La4In2Sn10Pt3 in Pmma, (100) surface
functional: ML-r²SCAN
r²SCAN adsorption energy of H: -0.3 eV

TaTi$_{2}$Al(010) surface in Cmcm, No. 63
functional: ML-r²SCAN
r²SCAN adsorption energy of C: 0.4 eV

NaSbS(100) surface in P2$_{1}$3, No. 198
functional: an ML model of the study of adsorption in HSE06+D4 (starting from r²SCAN's structures)
adsorption energy of chlorine from HSE06 with the D4 dispersion correction: -0.5 eV

α-PbO2-type CaCl$_{2}$(110) surface
functional: ML-RPBE
RPBE-calculated hydrogen adsorption energy ΔE_H*: 1.9 eV

Au$_{2}$SiSe$_{3}$(010) surface in Cc, No. 9
functional: an ML model of the study of adsorption in HSE06+D4 (starting from r²SCAN's structures)
adsorption energy of hydrogen from HSE06 with the D4 dispersion correction: 0.2 eV

LiAlSe2 in I-42d, (110) surface
functional: an ML model of the study of adsorption in HSE06 (starting from r²SCAN+rVV10's structures)
HSE06 adsorption energy of CO: -0.4 eV

ZrWOs(010) surface in Imma, No. 74
functional: an ML model of the study of adsorption in HSE06+D4 (starting from r²SCAN's structures)
HSE06-D4 adsorption energy of OH: -2.2 eV

BaIr$_{2}$GaAs(001) surface in I4mm, No. 107
functional: ML-RPBE
CO adsorption energy (RPBE): -0.7 eV